Estimates, from a fitted model

ML-estimated mean atomic volume [Å³]:
AlBi₂S₂BrCl₄: 26.7
Li2TiTe3: 24.2
Cs₄Cl₂O: 38.4
H4CuC6BrPO2 [C2/c]: 12.86
ScH₃I₂O₈: 12.63
KGaBr₄ (potassium tetrabromogallate): 34.3
Ho₂O₂CN₂: 13.83
GeC10W2Cl2O10: 18.60